Surrogate-model predictions

{"formula": "2H-MoS2", "sg": "P63/mmc", "case": "Ga on S's site next to O on S's site", "xc": "ML-HSE06", "pair binding energy (energy cost of separating the pair) for Ga_S⁺ + O_S⁰ -> (Ga_S-O_S)⁺ [eV]": 0.28}
{"formula": "cuprite (Cu₂O)", "case": "pair made of an O self-interstitial and a Ti-for-Cu substitution", "xc": "ML-predicted HSE06", "pair binding energy (energy cost of separating the pair) for Ti_Cu⁺ + Oᵢ²⁻ -> (Ti_Cu-Oᵢ)⁻ [eV]": 1.79}
{"formula": "m-HfO₂", "case": "pair made of a La-for-Hf substitution and antisite Hf on the O sublattice", "xc": "ML-predicted HSE06", "pair binding energy (energy cost of separating the pair) for Hf_O⁻ + La_Hf⁻ -> (Hf_O-La_Hf)²⁻ [eV]": 0.44}
{"formula": "MgO", "sg": "Fm-3m", "case": "Be on Mg's site next to interstitial N", "xc": "estimated HSE06", "pair binding energy (energy cost of separating the pair) for Be_Mg⁺ + Nᵢ²⁺ -> (Be_Mg-Nᵢ)³⁺ [eV]": 2.1}